Estimates, from a fitted model

For each compound: ML-estimated formation energy [eV per atom]; ML-estimated highest optical mode frequency [cm⁻¹]
F5NaPd1.5Sn0.5 (P42/nbc) = -2.11, 585
Sc5C3 = -0.72, 546
BS14 = -0.08, 1047
Heusler MnSiRh2 = -0.71, 296
TaSb3Cl20 = -0.95, 439
NaLuF4 = -3.97, 446
Fe8As21 = -0.22, 351
Pr2Yb = -0.06, 123
K4RePdCl10 = -1.56, 365
LaBrO4 = -1.60, 774
NiH6SO7 = -1.24, 3615
LaNaO2 = -2.96, 446
BaCrO2 = -2.51, 592
Cd5Ni3As3P2 = -0.25, 324
P17In4 = -0.16, 483
K3WN3 = -0.54, 967